A fitted model's guesses for known or invented materials (not calculations)

formula, space group, theory, estimated band gap Eg [eV]
Nb4WMo3, I4/m, ML-r2SCAN, 0.00